Estimated by a model fitted to DFT

estimated r2SCAN+rVV10 predicts that NiSb₂(101) on SrNiF₆(112̄0) (remark: this method failed a lab check: work of separation) has a work of separation W_sep of 1.43 J/m².

estimated r2SCAN+rVV10 gives HfTe₃(001) on Ba₄Ta₂O₉(101̄0) (remark: this method failed a lab check: work of separation) a work of separation W_sep of 0.3 J/m².

estimated r2SCAN+rVV10 predicts that Ti₃SiC₂(0001) on TlErS₂(0001) (remark: this method failed a lab check: work of separation) has a work of separation W_sep of 1.53 J/m².

estimated r2SCAN+rVV10 predicts that Ir(111) on ZnAs(100) (remark: this method failed a lab check: work of separation) has a work of separation W_sep of 2.72 J/m².

estimated r2SCAN+rVV10 gives ZrB₂(112̄0) on Ta₂B(101) a work of separation W_sep of 4.68 J/m².

estimated r2SCAN+rVV10 predicts that KNdS₂(0001) on Na₂Se(111) has a work of separation W_sep of 0.45 J/m².

estimated r2SCAN+rVV10 predicts that MoP(101̄0) on PdTe(101̄1) has a work of separation W_sep of 1.63 J/m².

estimated r2SCAN+rVV10 predicts that Pm-3m LaB6(111) on F-43m GaAs(110) (remark: this method failed a lab check: work of separation) has a work of separation W_sep of 0.85 J/m².

estimated r2SCAN+rVV10 gives Pt₂Si₃(0001) on RbF(100) (remark: this method failed a lab check: work of separation) a work of separation W_sep of 0.61 J/m².

estimated r2SCAN+rVV10 predicts that V₃B₂(100) on InGaAs₂(100) [zincblende (110)] (remark: this method failed a lab check: work of separation) has a work of separation W_sep of 3.03 J/m².

estimated r2SCAN+rVV10 gives AlPO₄(0001) on AlGaN₂(100) [wurtzite (11-20)] a work of separation W_sep of 1.69 J/m².

estimated r2SCAN+rVV10 gives the Rh(111)–TiAl-terminated Ti₃AlN(111) interface (remark: this method has passed no lab check, and failed one on pairs that react) a work of separation W_sep of 5.98 J/m².

estimated r2SCAN+rVV10 gives P42/mnm ZnF2(101) on R-3 CaMgC2O6(10-11) a work of separation W_sep of 0.8 J/m².

estimated r2SCAN+rVV10 predicts that P63/m Nb3Se4(10-10) on Fm-3m Co(100) has a work of separation W_sep of 1.72 J/m².

estimated r2SCAN+rVV10 gives TaRu(101) on ZnSiO₃(110) (remark: this method failed a lab check: work of separation) a work of separation W_sep of 2.19 J/m².

estimated r2SCAN+rVV10 predicts that Mg₃Sb₂(0001) on SrNiF₆(112̄0) has a work of separation W_sep of 3.96 J/m².